K0.5Ag0.5NbO3–CaZrO3 heterointerface, pseudomorphic on K0.5Ag0.5TaO3(001); an ML model of a dielectric-dependent hybrid + SOC (remark: this method failed a lab check); conduction band offset (CaZrO3 relative to K0.5Ag0.5NbO3) 2.7 eV
HPtCu2O4 (space group C2/m); ML-r2SCAN+U; bulk modulus 143 GPa
ZrPt3/4H-SiC(0001) metal-semiconductor junction; ML-r2SCAN with HSE06 band edges (remark: this method failed a lab check); n-SBH 1.8 eV
zirconium scandium carbide (Zr2Sc3C4) (space group No. 194); ML-r²SCAN; bulk modulus 152 GPa
YZrF7 (space group P21); ML-HSE06; optical dielectric constant 2.1
Rh3Se2 (space group R32); ML-r²SCAN; electrical resistivity at 300 K 25 micro-ohm cm
lead gadolinium oxide (PbGd2O4) (space group No. 62); ML-r2SCAN+rVV10; bulk modulus 99 GPa
Cs2TiTeS2 (space group Cmcm); ML-r2SCAN+rVV10; bulk modulus 23 GPa
Zr5Ga2C3 (space group R-3m), (01-12) surface; an ML model of the study of adsorption in HSE06+D4 (starting from r2SCAN's structures); adsorption energy of hydrogen from HSE06 with the D4 dispersion correction -1.0 eV
Al in Pt at 600 K; ML-r²SCAN; free energy change per solute atom on segregation from the bulk to grain boundaries 0.0 eV
ordered Ga0.75Al0.25N (space group No. 8), (0 1 0)-oriented surface; ML-r²SCAN; IP 5.9 eV
NbO2F (space group No. 46); ML-r²SCAN; total (electronic + ionic) dielectric constant 51
amorphous Si93Sc7 oxide; an ML model of a learned potential; dens. 2.2 g/cm^3
NiC4O4 (space group No. 205), (2 1 0)-oriented surface, from the bulk band edges; ML-r²SCAN; IP 7.6 eV
CaCu12Mn5Ge6Se24 (space group No. 5); ML-HSE06; predicted bandgap energy 1.1 eV
a-Hf29.2Al8.9Sr4.2O21.4N36.4; ML-r2SCAN with HSE06's shift (remark: a learned potential made the glass; this method failed a lab check); predicted E_Tauc 3.2 eV
Zr3Ga2/4H-SiC(000-1) metal-semiconductor junction; ML-r²SCAN; interfacial energy γ 1.4 J/m²
amorphous Al2O3–SiO2–Y2O3 (28 mol% Al2O3, 48.5 mol% SiO2, 23.5 mol% Y2O3); ML-r²SCAN (remark: a learned potential made the glass); predicted electronic gap counting tail states 4.5 eV
Er21Ga3Ag6Ge10As36 (space group No. 186), at 300 K; ML-r2SCAN+rVV10; κ_lat without phonon-isotope scattering 1.4 W/(m K)
intermetallic CaY2Cu15 (space group No. 150); ML-r²SCAN; bulk modulus 109 GPa
AlGaAs (62.5% Al)–AlGaAs (68.75% Al) heterointerface, pseudomorphic on GaAs0.8125P0.1875(001); ML-HSE06 + SOC (remark: this method failed a lab check); conduction band offset (Al0.6875Ga0.3125As relative to Al0.625Ga0.375As) 0.0 eV
amorphous As22Te58Se20 (at.%); ML-r2SCAN+D3 (remark: a learned potential made the glass); predicted gap without tail states 1.0 eV
C13H15NO2 (space group No. 2), (2 0 1)-oriented surface, from the bulk band edges; ML-HSE06; IP 5.9 eV
largely disordered Ru3Y on amorphous HfO2 with 4.5 O/nm² between them; ML-r²SCAN (remark: a learned potential made the glass; this method failed a lab check); Φ_m,eff 4.1 eV
Ni(111)/ML WSi2N4 contact; ML-r2SCAN+rVV10; W_ad (unrelaxed) 0.5 J/m²
amorphous Sn14Sb46Te28S12 (at.%); ML-r2SCAN+rVV10 (remark: a learned potential made the glass); Young modulus 27 GPa
ScPd2Ga/GaN(10-10) metal-semiconductor junction; ML-r2SCAN with HSE06 band edges (remark: this method failed a lab check); n-SBH 0.8 eV
LiVSiO4 (space group No. 62), (1 2 1)-oriented surface; ML-r²SCAN; γ_surf 1.3 J/m²
calcium tin oxide (CaSnO3) (space group No. 161); ML-PBEsol; G-modulus 75 GPa
La2Si3Zn5 (space group No. 36); ML-r²SCAN; predicted bandgap energy 0.0 eV
Ni2Si(210) (Co2Si type)/Mo(110) interface; ML-r2SCAN+rVV10 (remark: this method failed a lab check); interface separation energy 4.6 J/m²
cubic Mg2GeO4(110)/tetragonal CuGaS2(110) heterointerface; ML-r2SCAN+rVV10 with HSE06 band edges; valence band offset (Mg2GeO4 relative to CuGaS2) -2.8 eV